Neural-network predictions for materials that may not exist.

Calculations on orthorhombic CdCu₂SiTe₂Se₂ (space group Fmm2, no. 42) with ML-r2SCAN yield a stabilisation energy of the hole polaron of 9.0 meV.
With ML-r2SCAN, we obtain for tetragonal ZnRuSc₆ (space group I4/mmm, no. 139) a D(E_F) of 0.66 per eV per atom.
With ML-r2SCAN+rVV10, we obtain for monoclinic SnSc₂Nd₂Sb₂Se (space group C2/c, no. 15) a widest gap in the phonon density of states of 6 cm^-1.
Calculations on Tl(0001) on RhSi(110) (FeSi structure) with ML-r2SCAN+rVV10 (remark: this method failed a lab check) yield a work of adhesion (capped at twice the metal surface energy) of 0.93 J/m².
Calculations on rhombohedral LaCoP₂O₈ (space group R3̄, no. 148) with ML-r2SCAN+U yield a c-axis hole effective mass of 6.0 m₀.
With ML-r2SCAN, we obtain for trigonal Zn₂MgBaSi₂ (space group P3̄m1, no. 164) a crystal binding energy relative to isolated atoms of 2.92 eV/atom.
With ML-r2SCAN+U shifted to the HSE06 gap, we obtain for orthorhombic NaZnFe₂Nb₃O₁₂ (space group P2₁2₁2₁, no. 19) a constringence of 19.5.
With ML-r2SCAN, we obtain for Sc2(SiN2)3 (space group C2/m) a cell volume per atom of 10.9 Å³ per atom.